K(110) on TiAl-ended Ti3AlN(001) (antiperovskite structure)
functional: ML-r²SCAN+rVV10
remark: this method failed a lab check
reversible work per unit area to separate the interface into two free surfaces: 0.74 J m⁻²

Ta(110) on SnO2(100) (rutile structure)
functional: ML-r²SCAN+rVV10
remark: this method failed a lab check
reversible work per unit area to separate the interface into two free surfaces: 4.48 J m⁻²

Co(0001) on a BaO-terminated cubic perovskite-structured BaSnO<sub>3</sub>(001) substrate
functional: ML-r²SCAN+rVV10
remark: this method failed a lab check
reversible work per unit area to separate the interface into two free surfaces: 0.87 J m⁻²

Cd(0001) on a fluorite-structured CeO<sub>2</sub>(110) substrate
functional: ML-r²SCAN+rVV10
remark: this method failed a lab check
reversible work per unit area to separate the interface into two free surfaces: 1.00 J m⁻²

CuZn(110) on a scheelite-structured PbWO<sub>4</sub>(101) substrate
functional: ML-r²SCAN+rVV10
remark: this method failed a lab check
reversible work per unit area to separate the interface into two free surfaces: 0.52 J m⁻²

Au(111) on a Mg-terminated cubic perovskite-structured KMgF<sub>3</sub>(001) substrate
functional: ML-r²SCAN+rVV10
remark: this method failed a lab check
reversible work per unit area to separate the interface into two free surfaces: 0.48 J m⁻²

Pt(001) on an anti-anatase-structured Mo<sub>2</sub>N(101) substrate
functional: ML-r²SCAN+rVV10
remark: this method failed a lab check
reversible work per unit area to separate the interface into two free surfaces: 4.12 J m⁻²

Cu(111) on a Sr-terminated orthorhombic perovskite-structured SrHfO<sub>3</sub>(101) substrate
functional: ML-r²SCAN+rVV10
remark: this method failed a lab check
reversible work per unit area to separate the interface into two free surfaces: 1.01 J m⁻²

Ag(111) on a scheelite-structured SrMoO<sub>4</sub>(112) substrate
functional: ML-r²SCAN+rVV10
remark: this method failed a lab check
reversible work per unit area to separate the interface into two free surfaces: 0.56 J m⁻²

Pb(111) on Zr-ended SrZrO3(101) (orthorhombic perovskite structure)
functional: ML-r²SCAN+rVV10
remark: this method failed a lab check
reversible work per unit area to separate the interface into two free surfaces: 0.58 J m⁻²

Cu(111) on a wolframite-structured ZnWO<sub>4</sub>(010) substrate
functional: ML-r²SCAN+rVV10
remark: this method failed a lab check
reversible work per unit area to separate the interface into two free surfaces: 0.84 J m⁻²

Fe(110) on a TaN(001) (rock salt type) substrate
functional: ML-r²SCAN+rVV10
remark: this method failed a lab check
reversible work per unit area to separate the interface into two free surfaces: 3.48 J m⁻²